Surrogate-model predictions for known or invented materials (not calculations).

Within ML-r2SCAN shifted to the HSE06 gap + spin-orbit coupling, K7PuTlF20 [P63/mmc] is found to have a direct contribution to the absorption coefficient at 589 nm of 0.0 per μm.